Surrogate-model predictions

Compound; Functional; Remark; Result
orthorhombic perovskite SrNbO3(101) on top of α-W(110); ML-predicted r2SCAN+rVV10; -; ideal work of separation (W_sep) 2.89 J/m^2
hexagonal TaS2(0001) on top of orthorhombic Ag2BaSnS4(001); ML-predicted r2SCAN+rVV10; this method failed a lab check: work of separation; ideal work of separation (W_sep) 0.3 J/m^2
Fm-3m Co2FeSi(111) on P6322 Ni3N(0001); ML-predicted r2SCAN+rVV10; -; ideal work of separation (W_sep) 4.62 J/m^2
cubic HoTl(110) on top of orthorhombic ScGe(111); ML-predicted r2SCAN+rVV10; -; ideal work of separation (W_sep) 1.94 J/m^2
Ca(111)/Ta-terminated Ta2AlC(0001) (211 MAX type) interface; ML-predicted r2SCAN+rVV10; this method has passed no lab check, and failed one on pairs that react; separation work 2.3 J/m^2
P6/mmm LaCu2(10-11) on P63/mmc LiO(0001); ML-predicted r2SCAN+rVV10; this method failed a lab check: work of separation; ideal work of separation (W_sep) 5.26 J/m^2
tetragonal Pt2Si(101) on top of rhombohedral Ba2PCl(01-12); ML-predicted r2SCAN+rVV10; this method failed a lab check: work of separation; ideal work of separation (W_sep) 0.73 J/m^2
C2/m Nb2Se(001) on Pm-3m TbZn(100); ML-predicted r2SCAN+rVV10; -; ideal work of separation (W_sep) 2.32 J/m^2
cubic TbHg(111) on top of orthorhombic Nb2C(100); ML-predicted r2SCAN+rVV10; -; ideal work of separation (W_sep) 3.41 J/m^2
α-Ta(100) on top of yellow TlI(010); ML-predicted r2SCAN+rVV10; this method failed a lab check: work of separation; ideal work of separation (W_sep) 1.21 J/m^2
trigonal Nd2O2S(0001) on top of orthorhombic Rb2P3(111); ML-predicted r2SCAN+rVV10; -; ideal work of separation (W_sep) 0.42 J/m^2
hexagonal Nb3Se4(10-10) on top of cubic ThN(100); ML-predicted r2SCAN+rVV10; -; ideal work of separation (W_sep) 1.53 J/m^2
I4/mmm KAgO(101) on P-31m SrSb2O6(10-11); ML-predicted r2SCAN+rVV10; -; ideal work of separation (W_sep) 0.89 J/m^2
trigonal V6C5(0001) on top of α-W(111); ML-predicted r2SCAN+rVV10; -; ideal work of separation (W_sep) 5.03 J/m^2
hexagonal Mo2GaC(0001) on top of rhombohedral KErTe2(10-14); ML-predicted r2SCAN+rVV10; this method failed a lab check: work of separation; ideal work of separation (W_sep) 1.84 J/m^2
P42/mnm IrO2(100) on Im-3m Na(110); ML-predicted r2SCAN+rVV10; -; ideal work of separation (W_sep) 2.35 J/m^2
C49 ZrSi2(001) on top of tetragonal AgYTe2(100); ML-predicted r2SCAN+rVV10; this method failed a lab check: work of separation; ideal work of separation (W_sep) 0.95 J/m^2
hexagonal TiSe(10-10) on top of monoclinic MgWO4(11-1); ML-predicted r2SCAN+rVV10; this method failed a lab check: work of separation; ideal work of separation (W_sep) 1.13 J/m^2
hexagonal ScB2(0001) on top of cubic ScS(100); ML-predicted r2SCAN+rVV10; -; ideal work of separation (W_sep) 3.26 J/m^2
tetragonal TiAl3(112) on top of cubic HgF2(110); ML-predicted r2SCAN+rVV10; this method failed a lab check: work of separation; ideal work of separation (W_sep) 3.86 J/m^2
Pnnm In4Te3(010) on Fm-3m SnTe(100); ML-predicted r2SCAN+rVV10; -; ideal work of separation (W_sep) 0.27 J/m^2
λ-LaBO3(101) on top of 4H SiC(11-20); ML-predicted r2SCAN+rVV10; -; ideal work of separation (W_sep) 1.09 J/m^2
α-Ti2Se(110) on top of body-centered cubic Mo(110); ML-predicted r2SCAN+rVV10; -; ideal work of separation (W_sep) 3.65 J/m^2
Ag(111)/ZnF2(110) (rutile type) interface; ML-predicted r2SCAN+rVV10; this method failed a lab check: a work of adhesion's change between two substrates; separation work 0.59 J/m^2